Surrogate-model predictions

Calculations on the first-neighbour pair formed by Sc at a site normally held by Ga and the Ta_Ga substitutional defect in wurtzite GaN with ML-predicted HSE06 yield a reaction energy gain for Sc_Ga(0) + Ta_Ga(0) → Sc_Ga–Ta_Ga(0) of 0.28 eV.
Calculations on the Ga-on-Al substitution immediately neighbouring substitutional W on the Al site in α-Al2O3 with ML-estimated HSE06 yield a binding energy (attraction positive) for Ga_Al(0) + W_Al(-2) → Ga_Al–W_Al(-2) of 0.29 eV.
With surrogate HSE06, we obtain for the Na_i defect directly beside Y occupying one Zr site in monoclinic ZrO2 a neutral-state association energy of 4.93 eV.
Calculations on the nearest-neighbour configuration of the Cu interstitial and Sn at a site normally held by Ga in β-Ga2O3 with ML-HSE06 yield a binding energy associated with Sn_Ga(+1) + Cu_i(-1) → Sn_Ga–Cu_i(0) of 0.8 eV.
Calculations on a complex of an In atom occupying a W site and S substituting for Se in 2H-WSe2 with ML-HSE06 yield a binding energy for E_F pinned at the conduction band's bottom of 0.12 eV.
Calculations on the 1NN complex of a single Na interstitial with the C interstitial in silicon with estimated HSE06 yield a complex binding energy, C_i(-1) + Na_i(+1) → C_i–Na_i(0) of 1.07 eV.
With ML-HSE06, we obtain for a nearest-neighbor pair of substitutional lanthanum on the hafnium sublattice and a F_O substitution in polar orthorhombic HfO2 (remark: shallow levels aren't counted) a position of the 0/-2 level above the VBM of 5.49 eV.
Calculations on a complex of Mn substituting for Zn and the Ga monovacancy at nearest-neighbour separation in InGaZnO4 (P2/m) (an ordered alloy) with surrogate HSE06 (remark: shallow levels aren't counted) yield a -1/-2 thermodynamic level (from VBM) of 1.65 eV.
With estimated HSE06, we obtain for the interstitial In atom in charge state +1 in SiC (4H) an energy barrier for diffusion (excluding formation) of 2.42 eV.
Calculations on the N_i-Na_i pair in α-quartz SiO2 with ML-predicted HSE06 yield an association energy for N_i(-1) + Na_i(+1) → N_i–Na_i(0) of 1.76 eV.
With estimated HSE06, we obtain for Mg on Sc's site next to interstitial F in bixbyite Sc2O3 (remark: shallow levels aren't counted) a ε(0/-1) above the valence band maximum of 1.57 eV.
Calculations on a single Al atom replacing Hf as a nearest neighbour of substitutional Cd on the Hf site in Hf0.5Zr0.5O2 in hafnia's polar orthorhombic form, with Hf and Zr in alternate (001) planes with ML-estimated HSE06 yield a binding energy for Al_Hf(0) + Cd_Hf(-1) → Al_Hf–Cd_Hf(-1) of 1.19 eV.